Wherever a method is named below, the value is a machine-learned estimate of what it would give, not a calculation or measurement. Some random noise has been added.

Estimated binding energy for neutral defects (energy cost of separating the pair) for the As_Ge–Cu_Ge center in Ge (ML-estimated hybrid DFT (HSE06)): 1.10 eV.
ML-estimated DFT (r2SCAN) | the Fe interstitial placed at the Cu (fcc)-on-Ge(110) interface (remark: an idealized interface) | segregation energy (negative when the best interface site is more stable than a site inside the semiconductor) | about -1.4 eV
The short answer is that the ML-estimated hybrid DFT (HSE06) total association energy (energy released when the vacancy and all dopants come together, all species neutral) for the vacancy-centred Ga3AlV cluster in Ge is 2.1 eV.
Estimated binding energy (positive if they attract) (between neutral defects) for the Cd–O complex (Cd_Ca–O_i) in cubic calcium fluoride (ML-estimated hybrid DFT (HSE06)): about 0.8 eV.
